A fitted model's guesses for real and hypothetical materials (not calculations).

Q: What does ML-r2SCAN give for a film of crystalline Mo₃WN₄ on a-ZrO₂ (remark: a learned potential made the glass; this method failed a lab check)?
A: The effective work function (EWF) is 3.99 eV.

Task: estimate the ML-PBEsol result for UZrC₂ (space group R3̄m, No. 166).
Answer: bulk modulus K 212 GPa